# Machine-learning estimates for real and hypothetical materials

With ML-r²SCAN, we obtain for the C_Mg + Mg_C antisite pair in B2 Be1 C3 Mg2 (No. 38) (charge: 0) a close anti-site pair energy of 6.28 eV.
With ML-r²SCAN, we obtain for Si and Pd on each other's sites in WPd72Si23 (P1) (charge: 0) a close anti-site pair energy of 1.47 eV.
Calculations on the Te_Mg + Mg_Te antisite pair in Cd2 Hg2 Mg1 Te5 (No. 119) (charge: 0) with ML-r2SCAN+rVV10 yield a close anti-site pair energy of 2.96 eV.
With ML-r²SCAN, we obtain for the Se_Ni + Ni_Se antisite pair in Ca3 Ni4 Se4 (No. 71) (charge: 0) a close anti-site pair energy of 2.84 eV.
With ML-r²SCAN, we obtain for the La_Co + Co_La antisite pair in Co3 La1 (No. 59) (charge: 0) a close anti-site pair energy of 2.72 eV.
With ML-r²SCAN, we obtain for the Nb_Co + Co_Nb antisite pair in Co3 Nb1 (No. 194) (charge: 0) a close anti-site pair energy of 1.62 eV.
Calculations on the B_Nb + Nb_B antisite pair in B16 C9 Nb3 V1 Y3 (No. 63) (charge: 0) with ML-r²SCAN yield a close anti-site pair energy of 6.21 eV.
With ML-r²SCAN, we obtain for the In_B + B_In antisite pair in B2 In1 Ir3 (No. 141) (charge: 0) a close anti-site pair energy of 3.19 eV.